Estimated by a model fitted to DFT

α-GaF$_3$(01-12) with an orthorhombic NbB(010) overlayer was studied in surrogate r²SCAN+rVV10 (remark: this method failed a lab check: work of separation), where its ideal work of separation equals 2.5 J m-2.